# Surrogate-model predictions for known or invented materials

Formula & Method & Remark & Electron injection barrier [eV] \\
\hline
R-3m PtCoO$_{2}$(0001)/P4/nmm AcOBr(001) Schottky contact & ML-r2SCAN+rVV10 with HSE06 band edges & this method failed a lab check & 2.0 \\
Im-3m K(110) on I-42d SiO2(001) & ML-r2SCAN+rVV10 with HSE06 band edges & this method failed a lab check & 1.8 \\
P-3m1 Sc$_{2}$C(01-11)/Pnma Cd$_{2}$GeAs$_{4}$(100) Schottky contact & ML-r2SCAN+rVV10 with HSE06 band edges & this method failed a lab check & 0.3 \\
Pm-3m Ti$_{3}$AlN(100)/R-3m Sb$_{2}$Te$_{3}$(0001) Schottky contact & ML-r2SCAN+rVV10 with HSE06 band edges & this method failed a lab check & -0.2 \\
Fm-3m YSb(100)/P6$_{3}$mc BeO(11-20) Schottky contact & ML-r2SCAN+rVV10 with HSE06 band edges & this method failed a lab check & 4.6 \\
Fm-3m Pd(100) on I4/mcm TlInSe2(110) & ML-r2SCAN+rVV10 with HSE06 band edges & this method failed a lab check & 0.2 \\
C2/c Cu$_{6}$Sn$_{5}$(001)/R-3c NaNO$_{3}$(10-14) Schottky contact & ML-r2SCAN+rVV10 with HSE06 band edges & this method failed a lab check & 1.1 \\
Pnma Ni$_{3}$B(011)/Pm-3m LaAlO$_{3}$(110) Schottky contact & ML-r2SCAN+rVV10 with HSE06 band edges & this method failed a lab check & 1.3 \\
Pm-3m BaMoO$_{3}$(100)/Amm2 KNbO$_{3}$(010) Schottky contact & ML-r2SCAN+rVV10 with HSE06 band edges & this method failed a lab check & -0.1 \\
I4$_{1}$/amd Sn(100)/Pnnm OsAs$_{2}$(010) Schottky contact & ML-r2SCAN+rVV10 with HSE06 band edges & this method failed a lab check & 0.2 \\
Fm-3m Ca(100)/P-3m1 Sm$_{2}$O$_{2}$S(0001) Schottky contact, fit 2 & ML-r2SCAN+rVV10 with HSE06 band edges & this method failed a lab check; 4f levels left out & 0.3 \\
Fm-3m Al(100)/P-3m1 HfS$_{2}$(0001) Schottky contact & ML-r2SCAN+rVV10 with HSE06 band edges & this method failed a lab check & 0.2 \\